According to ML-r²SCAN, Ag3SnCl7 [Cm] has a high-frequency dielectric constant of 3.78.
At the ML-r²SCAN and HSE06 level, Ca₃La₂Fe₆Se₆O₇ [Pmmn, orthorhombic] shows a high-frequency dielectric constant of 6.04.
At the ML-HSE06 level, La2HSe2F [P63/mmc] shows a high-frequency dielectric constant of 5.95.
At the ML-r²SCAN and r²SCAN+rVV10 level, HgGa₂S₂ [Pnnm, orthorhombic] shows a high-frequency dielectric constant of 7.91.
According to ML-PBEsol, U2In2Pb6WO18 [Cc] has a high-frequency dielectric constant of 6.38.
At the ML-r²SCAN level, Al₂SiSb₄Te₈S₄ [Pc, monoclinic] shows an electronic contribution to the dielectric constant from r2SCAN of 10.9.
At the ML-r²SCAN level, FrCs₃Mo₄O₁₂F₄ [P4mm, tetragonal] shows an electronic contribution to the dielectric constant from r2SCAN of 2.93.
According to ML-HSE06, FrCsIn2H4 [P1] has a high-frequency dielectric constant of 4.76.
According to ML-r²SCAN and r²SCAN+rVV10, GdNbSiN4 [P21/c] has a high-frequency dielectric constant of 7.03.
According to ML-r²SCAN, Zn₆(OH)S₅Cl [P2₁/m, monoclinic] has an electronic contribution to the dielectric constant from r2SCAN of 4.38.
According to ML-HSE06, Rb6Zn2Mo3SBr13 [P-1] has a high-frequency dielectric constant of 3.30.
According to ML-HSE06, Ra₆YIr(BO₃)₆ [R-3, rhombohedral] has a high-frequency dielectric constant of 3.31.
According to ML-r²SCAN, ZnGaPS [P3m1] has an electronic contribution to the dielectric constant from r2SCAN of 7.22.
According to ML-HSE06, on the structure from r²SCAN+U, V₂₅O₃₂ [P1, triclinic] has a high-frequency dielectric constant of 7.28.
According to ML-r²SCAN+U and PBEsol+U, Zn₄MnO₅ [P3m1, trigonal] has a high-frequency dielectric constant of 5.08.
According to ML-HSE06, Ca₅La₃Er₂F₂₅ [C2/c, monoclinic] has a high-frequency dielectric constant of 2.37.
According to ML-HSE06, LiCdAsO4 [C2/c] has a high-frequency dielectric constant of 3.09.
According to ML-r²SCANh, AgScZr₃Ti₄O₁₆ [P1, triclinic] has a high-frequency dielectric constant of 4.95.
According to ML-r²SCAN, YAsO₂Se [Cmc2₁, orthorhombic] has an electronic contribution to the dielectric constant from r2SCAN of 5.80.
According to ML-r²SCAN, XeTe₂O₂F₁₀ [P2₁/c, monoclinic] has an electronic contribution to the dielectric constant from r2SCAN of 2.49.
At the ML-r²SCAN level, TlGa₄F₁₃ [I-4, tetragonal] shows a high-frequency dielectric constant of 2.35.
According to ML-r²SCAN+U+rVV10 and HSE06, Lu4CrNi3O8 [Cm] has a high-frequency dielectric constant of 5.30.
According to ML-r²SCAN and r²SCAN+rVV10, PbS₃ [P2₁/m, monoclinic] has a high-frequency dielectric constant of 12.0.
At the ML-r²SCAN+U and HSE06 level, Mg₂MnTaO₆ [P1, triclinic] shows a high-frequency dielectric constant of 4.29.